Surrogate-model predictions

- P63/mmc Ti2InN(0001) on P-3m1 Ni2In3(01-11): estimated r2SCAN+rVV10 interfacial work of separation 3.33 J/m2
- film of calcium(001) on Mo-ended strontium molybdate(IV) (001): estimated r2SCAN+rVV10 (remark: this method has passed no lab check, and failed one on pairs that react) interfacial work of separation 1.76 J/m2
- P4/mmm MnPd(001) on P63/mmc Tc(10-10): estimated r2SCAN+rVV10 interfacial work of separation 4.48 J/m2
- cubic potassium zinc fluoride (100) with an orthorhombic Y3Ge5(011) overlayer: estimated r2SCAN+rVV10 (remark: this method failed a lab check: work of separation) interfacial work of separation 1.44 J/m2